Task: estimate the ML-DFT (r2SCAN) result for NaSb3O4Cl2 (C2/m).
Answer: energy of formation -1.48 eV per atom